Estimates, from a fitted model

Columns: ML-estimated H_V [GPa]; ML-estimated thermal conductivity κ [W/(cm K)]
B13S2: 29.1, 0.64
Ti2Al0.54Sn0.46C: 4.28, 0.336
La2Yb6Si6Cl2O23: 9.5, 0.0323
Ti0.89Mo0.11C: 31.4, 0.288
ZrGe0.02Si0.98O4: 17.5, 0.117
ZrNbMnTiCoC5 (#225): 16.6, 0.117
LaSrCoS3: 2.85, 0.0131
Mg2SrP2: 4.94, 0.069
GdB0.59Rh3C0.41: 6.6, 0.115
K2Ge6O6: 3.90, 0.0208
DyNiAl: 5.3, 0.151
Zn4As: 2.50, 0.143
Fe71Sn29: 3.54, 0.093
Ta85P15: 10.3, 0.0466
Mg2Ta2Zn2O9: 9.5, 0.0327
CeMnCoOs: 5.9, 0.0394
NiB6: 23.3, 0.390
VCu4: 3.37, 0.204
Co0.9Fe0.1P: 10.2, 0.121
NiSn2: 3.73, 0.52
CsTaCu2Se4: 1.88, 0.0106
SrErAgS3: 2.27, 0.0123
Fe15Ag3P14: 8.4, 0.0477
Tl4InTi3: 2.00, 0.092